Surrogate-model predictions

## monoclinic HfO2, substitutional Sn on the Hf sublattice next to an extra, interstitial C atom
ML-HSE06 results
binding energy for Sn_Hf(0) + C_i(-2) → Sn_Hf–C_i(-2): 0.51 eV